# Surrogate-model predictions for known or invented materials (not calculations)

ML-r2SCAN+rVV10 predicts that amorphous Ge8Te55Se29S8 (remark: a learned potential made the glass) has a density of 5.04 g/cm³.
ML-r2SCAN+rVV10 gives a-Hf<sub>0.57</sub>Si<sub>0.22</sub>Mg<sub>0.21</sub>O<sub>1.79</sub> (remark: a learned potential made the glass) a density of 6.90 g/cm³.
ML-r2SCAN predicts that amorphous Zr<sub>0.5</sub>La<sub>0.18</sub>Ge<sub>0.32</sub> alloy (remark: a learned potential made the glass) has a density of 6.43 g/cm³.
ML-r2SCAN+rVV10 predicts that amorphous boron barium titanium oxynitride (Ba/(B+Ba+Ti) = 0.34, Ti/(B+Ba+Ti) = 0.14, N/(N+O) = 0.59) (remark: a learned potential made the glass) has a density of 4.01 g/cm³.